# Predictions of a model fitted to DFT

Calculations on Fe4MnZr in P63mc, hexagonal with ML-r2SCAN meta-GGA yield a Drude plasma frequency of 3.0 eV.

With ML-DFT (PBEsol), we obtain for Sb5Sc4Ti in P63/mmc, hexagonal an E_f of -0.9 eV per atom.